Machine-learning estimates, not calculations

At the surrogate HSE06 level, a vacancy of Si next to interstitial Co in silicon shows a neutral complex dissociation energy of 2.11 eV.
According to ML-estimated r2SCAN, Sb_i carrying total charge +3 in Al2O3 (R-3c) (corundum) has a migration energy of 2.93 eV.
According to ML-HSE06, vacancy-mediated Cl_Si (V_Si partner) with charge +1 in 3C-SiC has a migration barrier of 5.83 eV.
According to ML-HSE06, one Te atom in place of a host O atom paired with an interstitial Li atom at nearest-neighbour distance in monoclinic HfO2 (P21/c) (remark: shallow levels aren't counted) has a distance of the +7/+5 level below the conduction band of 5.01 eV.
At the ML-estimated HSE06 level, a single Re atom replacing Zr adjacent to the La_Zr substitutional defect in monoclinic ZrO2 (remark: shallow levels aren't counted) shows a transition level above valence band (-1/-2) of 4.9 eV.
According to ML-HSE06, Cd on Ga's site next to interstitial O in α-GaN has a E_B (neutral) of 0.73 eV.
According to estimated HSE06, a nearest-neighbor pair of an extra, interstitial Cl atom and a missing C atom in cubic diamond (C) has a binding energy (positive if they attract) (Fermi level at mid-gap) of 7.7 eV.
According to ML-HSE06, Na on Al's site next to Y on Al's site in 2H-AlN has a binding energy (positive if they attract) (Na_Al(-2) + Y_Al(0) → Na_Al–Y_Al(-2)) of 0.02 eV.